ML-r²SCAN predicts that Ca₃Pd₈Pb (space group P-31m) has a Drude plasma energy ħΩ_p of 3.0 eV.
ML-r²SCAN gives amorphous Fe54Zr36Ta10 oxide (remark: a learned potential made the glass) an ε(0) of 19.